Values estimated by a neural network for real and hypothetical materials (not calculations).

When F on Te's site in Cd4TeSeS2 (I-42m) (in the growth that favours it most) is calculated with ML-r2SCAN+rVV10 with HSE06 band edges (remark: further charges may be stable), the formation energy with Fermi level in mid gap is 0.68 eV.
We ran ML-DFT (r2SCAN) on PtW on amorphous SiO2 (remark: a learned potential made the glass; this method failed a lab check) and found that its effective work function is 4.66 eV.
When the (001) surface plane of tetragonal Ba2Au5Si2 (barium gold silicide) (P4/mmm, #123) is calculated with ML-RPBE, the adsorption energy of CO by RPBE is -0.41 eV.
When orthorhombic intermetallic Y3Pd2Sn3 (Cmcm, #63) is calculated with ML-DFT (r2SCAN), the plasma frequency is 2.69 eV.
When trigonal Al2Te3 (aluminum telluride) (P-3m1, #164) is calculated with ML-r2SCAN+rVV10 (remark: without LO-TO splitting), the top optical phonon is 339 cm⁻¹.
When orthorhombic Li3PtAl3O8 (lithium platinum aluminum oxide) (Imm2, #44) is calculated with ML-DFT (r2SCAN), the hole mass is 2.26 m_e.
When monoclinic Ag2Al2Te3S (C2, #5) (temp. 300 K) is calculated with ML-r2SCAN+rVV10, the isotopically pure lattice thermal conductivity is 0.91 W/(m K).
We ran ML-DFT (r2SCAN) on tetragonal BiB11N11 (P4/nmm, #129) and found that its bulk modulus is 112 GPa.
When β-Al1.25In0.5Ga0.25O3/β-Al0.5Ga1.5O3 on β-Al0.75Ga1.25O3(−201) is calculated with an ML model of a dielectric-dependent hybrid+SOC (remark: this method failed a lab check), the hole barrier from the first layer into the second is 0.22 eV.
We ran ML-r2SCAN, quasi-harmonic to first order on orthorhombic Mg9AlGa2As3 (magnesium aluminum gallium arsenide) (Amm2, #38) and found that its mean linear thermal expansion at 300 K by r2SCAN is 17.5 10⁻⁶/K.
We ran ML-r2SCAN+rVV10 on amorphous As71Ga29 oxide (remark: a learned potential made the glass) and found that its Young's modulus is 49.9 GPa.
We ran ML-DFT (r2SCAN) on triclinic Tl2SrSe2 (thallium strontium selenide) (P-1, #2) and found that its energy of formation is -1.16 eV per atom.
We ran ML-r2SCAN+rVV10 on 1L arsenene in contact with HfTe2 and found that its unrelaxed work of separation is 0.22 J/m².
When 1L BiOBr in contact with Pt(111) is calculated with ML-r2SCAN+rVV10, the unrelaxed work of separation is 0.48 J/m².
We ran ML-r2SCAN+rVV10 on a Mo3Si(100)/TmTl(110) junction, coincidence cell 2 (remark: this method failed a lab check) and found that its work of separation is 2.94 J/m².
We ran ML-DFT (r2SCAN) on the (211) surface plane of orthorhombic intermetallic Ba2Fe3Pt5 (Ibam, #72) and found that its surface energy is 0.94 J/m².
We ran ML-DFT (r2SCAN) on cubic Ba2CaWO6 and found that its mean linear thermal expansion at 300 K is 9.9 ppm/K.
When the (110) surface plane of cubic intermetallic NbFeRhZn (F-43m, #216) is calculated with ML-DFT (r2SCAN), the work function is 4.51 eV.
We ran ML-DD-RSH-CAM on the point defect Zn(F) in monoclinic CdBrF (P21/m, #11) (remark: further charges may be stable) and found that its transition level above valence band (0/-1) is 4.52 eV.
We ran ML-r2SCAN+rVV10 with HSE06 band edges on Ni(111) bonded to trigonal boria-type B2O3(01−11) and found that its electron barrier is 3.37 eV.
We ran ML-r2SCAN+rVV10 on the (110) surface plane of tetragonal In2SiSe (I-42d, #122) and found that its ionization potential is 5.15 eV.
We ran ML-DFT (r2SCAN) on a-ZrO2 with a Pd3Mn metal gate, with 4.5 O/nm² at the interface (remark: a learned potential made the glass) and found that its unrelaxed work of separation is 2.60 J/m².
We ran ML-r2SCAN+rVV10 on trigonal Ca2PbS3 (calcium lead sulfide) (P-3m1, #164) and found that its mean electron mass is 0.47 electron masses.
We ran ML-r2SCAN+rVV10 on cubic Cd3ZnS4 (cadmium zinc sulfide) (P-43m, #215) and found that its predicted band gap is 1.73 eV.